Estimates, from a fitted model

For each compound: ML-estimated bulk modulus [GPa]; ML-estimated thermal conductivity [W/mK]; ML-estimated mean atomic volume [Å³]; ML-estimated indentation hardness [GPa]; ML-estimated fusion temperature [K]
Sc2Zn3Si3O12 is 160 4.0 10.61 11.7 1810
NaAl is 32 13 22.8 1.49 771
CoRu3 is 280 57 13.00 3.68 2018
PPt3Si is 200 21 15.24 6.4 1333
ZnPt3S4 is 130 10 18.15 4.22 1440
LaFeAsO0.96F0.04 is 90 3.4 17.73 4.52 1788
Mg(AlF4)2 is 90 7.6 11.58 5.4 1207
SrGa2Ge2Rh2O11 is 150 2.6 11.60 11.6 1589
EuMgO3 is 150 6.4 11.64 9.6 1964
Al0.1Fe0.9HO2 is 140 6.2 8.68 6.2 1192
TiSiO4 is 170 6.1 10.76 15.0 1677
KSr2P3O10 is 52 1.4 14.58 3.68 1409
Sc2.2Zr0.4F1.8 is 90 6.0 15.99 4.97 1688
cubic Ba2Mo3C (space group #213) is 77 2.6 22.6 4.23 1523
InIr2 is 230 10 16.14 5.7 1775
BeBiGe4Se10 is 28 0.79 26.4 2.00 907
Fe1.2Sb0.8O4 is 210 17 10.73 10.7 1680
Ta0.38W0.62B is 330 42 10.55 27.8 3031
LiAlRh4O8 is 180 7.3 10.53 11.3 1785
Na2HgP4O12 is 48 1.5 12.88 3.10 900
Si2Pt is 170 30 15.51 10.3 1438
CrSeCl is 23 4.5 21.4 2.49 1112
W3Si is 300 35 14.74 15.9 2767
BaSb3Pd4Au is 90 13 21.4 3.75 1259